Estimates, from a fitted model

ML-estimated surface electron affinity [eV]
Ge0.75Sn0.25Se = 4.10
FH6NGeS3 = 2.99
Ga2Cu2GeS6 = 4.10
Zn1.6Sn0.4N2 = 4.04
Zn1.7Sn0.3N2 = 3.86
CdNiSe4C4N4 = 3.53
Na3K2I2Br3 = 0.94
GeH5CBr3N2 = 3.46
CCl3H6NPd (space group Pc) = 3.98
Mg1.08Sn0.92N2 = 3.28
ZnAg2C4O4N4 (space group C2/c) = 2.56
GaAs0.99N0.01 = 4.28
Zn0.45Mg0.55Se = 3.52
Li5Pb2C4S2N7 = 2.41
SnH12PdY4Cl6 = 3.28
SiTe0.06S1.94 = 3.44
Cd0.4Mg0.6S = 3.48
BrK2Sb = 2.09
Cs3Ce2B2N5 = 0.81
Rh0.0067Cr0.6633S2 = 4.74
Tl2Ho2CaTe5 = 2.89
I2O7 = 6.25
Ti3Lu2N6 (space group R-3c) = 2.99
Ta3Ca2Rb2F21 = 2.63